Estimates, from a fitted model

# ML-estimated bandgap [eV]
Zn0.74Cd0.26O is 2.65
Ge2Sb1.8Bi0.2Te2Se3 is 0.69
Ge1 S1 Sn1 is 0.97
Li0.3Cs0.7F is 9.66
CsS₀.₅Te₁.₅O₆ is 2.42
Ga0.878In0.122As0.05Sb0.95 is 0.59
Al3 Nd1 S6 is 2.81
Tl₁.₈K₀.₂TeCl₆ is 2.55
Ba₂NiMo₀.₄S₀.₆O₆ is 2.54
Ni₀.₀₁Zn₀.₉₉O is 3.32
La₁.₈₄Nd₀.₁₆O₃ (P-3m1) is 5.30
Ag₁.₆Cu₀.₄ZnSnS₄ is 1.71
Sr₀.₈Ba₀.₂Nd₂ZnSe₅ is 1.98
Ti₀.₇₅Te₀.₂₅Zn₂MoO₇ is 3.52
sodium trichloromercurate (NaHgCl₃) is 3.86
Be3 Lu2 O6 is 6.35
Ca5 F1 Fe3 O9 is 2.35
SiCuS3 is 2.53
Ag3 Cs2 Dy1 Te4 is 1.55
Al1 Cu1 Ga1 S4 is 2.19
FeN4O4Cl3 is 2.58
C8H22N2ONd2I8 (P21/c) is 2.65
Ga15 Na1 P10 Se13 Sr1 is 2.05
Cr₀.₈Gd₀.₂SiTe₃ is 0.40